Machine-learning estimates, not calculations

| Crystal | Functional | Remark | Work per unit area to separate the interface into two free surfaces [J/m²] |
|---|---|---|---|
| cubic Nb3Ge(100) grown on monoclinic Ni5Ge3(110) | ML-r2SCAN+rVV10 | - | 3.9 |
| P63/mmc Mg(0001) on P-6m2 GaSe(0001) | ML-r2SCAN+rVV10 | this method failed a lab check: work of separation | 0.3 |
| tetragonal Zr2Ni(101) grown on cubic TbHg(100) | ML-r2SCAN+rVV10 | - | 3 |
| Pbcn Mo2C(010) on P63/mmc Be(0001) | ML-r2SCAN+rVV10 | - | 4.2 |
| rhombohedral NiS(11-20) grown on cubic TiIr3(110) | ML-r2SCAN+rVV10 | - | 3 |
| cubic ScPt3(110) grown on loellingite FeAs2(010) | ML-r2SCAN+rVV10 | this method failed a lab check: work of separation | 2.7 |
| tetragonal Ta5Ge3(110) grown on C15 YNi2(110) | ML-r2SCAN+rVV10 | - | 4.3 |
| Fm-3m Pd(111) on Pm-3m TmTl(111) | ML-r2SCAN+rVV10 | - | 3.7 |
| hexagonal Ta2AlC(0001) grown on B2 PrMg(111) | ML-r2SCAN+rVV10 | - | 3 |
| CrB-type NiB(110) grown on monoclinic Al2O3(100) | ML-r2SCAN+rVV10 | this method failed a lab check: work of separation | 0.9 |
| Pnma GdAlO3(001) on P2/c ScTaO4(110) | ML-r2SCAN+rVV10 | - | 2.4 |
| cubic LuPd(110) grown on cubic ZnGa2O4(110) | ML-r2SCAN+rVV10 | this method failed a lab check: work of separation | 3 |
| P63/mmc V2AlC(0001) on R-3 NiTiO3(0001) | ML-r2SCAN+rVV10 | this method failed a lab check: work of separation | 3.4 |
| A15 Nb3Au(110) grown on monoclinic BiO2(100) | ML-r2SCAN+rVV10 | this method failed a lab check: work of separation | 4 |
| orthorhombic HfSi(210) grown on C15 YRh2(100) | ML-r2SCAN+rVV10 | - | 3.8 |
| hcp Os(0001) grown on hexagonal ZrB2(11-20) | ML-r2SCAN+rVV10 | - | 4.7 |
| bcc Nb(100) grown on cubic ZrO2(110) | ML-r2SCAN+rVV10 | this method failed a lab check: work of separation | 2.2 |
| WC-type ZrTe(10-10) grown on rhombohedral RbLuO2(10-14) | ML-r2SCAN+rVV10 | this method failed a lab check: work of separation | 0.4 |
| tetragonal Pd4S(001) grown on cubic Ir(111) | ML-r2SCAN+rVV10 | - | 3.8 |
| cubic Pd3Sn(111) grown on hexagonal SrAg5(0001) | ML-r2SCAN+rVV10 | - | 2.4 |
| rock-salt InTe(111) grown on rhombohedral Bi(01-15) | ML-r2SCAN+rVV10 | - | 0.7 |
| C49 ZrSi2(010) grown on cubic YMg(100) | ML-r2SCAN+rVV10 | - | 3.8 |
| hexagonal Tm(10-10) grown on hexagonal Ti2AlC(0001) | ML-r2SCAN+rVV10 | - | 3 |
| cubic CsAu(110) grown on ferroelectric orthorhombic HfO2(110) | ML-r2SCAN+rVV10 | - | 0.9 |